# Machine-learning estimates for possibly hypothetical materials

tetragonal Ir2CoPt (P4/mmm) was studied in ML-r²SCAN, where its plasma energy ħω_p equals 6.20 eV. A (010) slab of orthorhombic Ag2NbO3 (Pma2) was studied in ML-r²SCAN, where its surface energy equals 0.62 J m-2. trigonal CdBi2O6 (P-31m) was studied in ML-DD-r2SCANH with spin-orbit coupling, where its estimated band gap equals 1.93 eV. Within ML-r²SCAN, Li2Lu3(TeO3)4Br3 (P2/c) is found to have an estimated band gap of 3.34 eV. glassy (B2O3)0.75(Li2O)0.25 was studied in ML-r²SCAN (remark: a learned potential made the glass), where its static dielectric constant equals 4.91. an In0.4375Ga0.5625As/In0.3125Ga0.6875P heterostructure, strained to Al0.75Ga0.25As0.1875Sb0.8125 (001) was studied in ML-HSE06+SOC (remark: this method failed a lab check), where its conduction band offset ΔEc (positive if lower in In0.4375Ga0.5625As) equals 0.45 eV. Sr2RhTaO6 (I4/m) was studied in ML-r²SCAN, where its hole eff. mass equals 2.46 mₑ. Within ML-r²SCAN, the In–Al exchange defect in hexagonal YAlIn (P-62m) (charge: 0) is found to have an E_f (close antisite pair) of 0.31 eV. Within ML-r²SCAN, glassy (MgO)0.734(Al2O3)0.203(Ta2O5)0.063 (remark: a learned potential made the glass) is found to have an estimated band gap including tail states of 3.86 eV. the TiO2(100) (P42/mnm)/tetragonal LaOF(001) interface was studied in ML-r2SCAN+rVV10 (remark: this method failed a lab check), where its work per unit area to separate the interface into two free surfaces equals 1.43 J m-2. rhombohedral C9H13Cl2N3O (R-3m) was studied in ML-r2SCAN+rVV10, where its estimated band gap equals 3.38 eV. Within ML-r2SCAN+rVV10, monoclinic Cd3SbBr2Cl (Pm) is found to have a ΔEf of -0.70 eV/atom. Within ML-r²SCAN, amorphous Sn57Zn27Mo16 oxide (remark: a learned potential made the glass) is found to have a static dielectric constant of 15.0. The (10-10) surface of InP (P63mc) was studied in ML-RPBE, where its E_ads(O) from RPBE equals 0.78 eV. Within ML-r²SCAN, monoclinic GaAl2CrS6 (C2/c) is found to have an ε(0) of 14.0. the amorphous SiO2/HfO2 interface modified by an oxide layer of 75 at.% Mo and 25 at.% Ca on a cation basis was studied in ML-r²SCAN (remark: a learned potential made the glass; this method failed a lab check; the HfO2 is largely crystalline), where its ΔVT equals -0.419 V. A (212) slab of tetragonal ZrCuAl2 (P4/mmm) was studied in ML-PBEsol, where its vacuum work function equals 4.01 eV. Within ML-r²SCAN, a (100) slab of cubic Ti4Al2O (Fd-3m) is found to have a surface energy of 1.98 J m-2. Within ML-r2SCAN+rVV10, the anti-Ruddlesden-Popper Na4OI2(001)/tetragonal FePt(001) interface (remark: this method failed a lab check) is found to have a work per unit area to separate the interface into two free surfaces of 0.68 J m-2. A vacant O site in tetragonal GaHfSbO6 (P42nm) was studied in ML-DD-RSH-CAM (remark: further charges may be stable), where its E(+/0) - E_VBM equals 3.46 eV. a-Hf0.6Ta0.4O1.34N0.57/4H-SiC was studied in ML-r2SCAN with hybrid band edges (remark: a learned potential made the glass; this method failed a lab check), where its electron tunneling barrier equals -0.18 eV. glassy Al7As29S64 (at.%) was studied in ML-r2SCAN+rVV10 (remark: a learned potential made the glass), where its density (d) equals 2.88 g/cm^3. InRh6Sb (P4/mmm) was studied in ML-r²SCAN, where its G-modulus equals 87 GPa. Within ML-HSE06, a (10-10) slab of hexagonal RbBeAs (P63/mmc) (from the bulk band edges) is found to have an IP of 2.68 eV. TiAl(101) on LiF(110) was studied in ML-r2SCAN+rVV10 with HSE06 band edges, where its n-type Schottky barrier equals 4.95 eV. Within ML-r2SCAN with HSE06's shift, amorphous B56P44 oxide (remark: a learned potential made the glass; this method failed a lab check) is found to have an estimated optical band gap Eg from the Tauc plot of 7.63 eV. Within ML-r2SCAN with HSE06 band edges, Mg on the As site in monoclinic Mg4O(AsO4)2 (P21/c) (remark: further charges may be stable) is found to have an E(+/0) - E_VBM of 1.26 eV. the tetragonal CuAl2(110)/body-centered cubic W(111) interface was studied in ML-r2SCAN+rVV10 (remark: this method failed a lab check), where its work per unit area to separate the interface into two free surfaces equals 4.35 J m-2. Within ML-r2SCAN+rVV10, tetragonal ordered Hf0.0625Zr0.9375O2 (I-42m) is found to have a bulk elastic modulus of 204 GPa. a HfAg gate on a-HfSiO4 was studied in ML-r²SCAN (remark: a learned potential made the glass), where its W_sep (unrelaxed) equals 1.21 J m-2. Within ML-HSE06, a N-on-O substitution in monoclinic Na3GaO3 (C2/m) (remark: further charges may be stable) is found to have an E(0/-) - E_VBM of 2.92 eV. Within ML-r2SCAN+rVV10, a (110) slab of orthorhombic La2HgSe4 (Imma) is found to have an IP of 5.59 eV.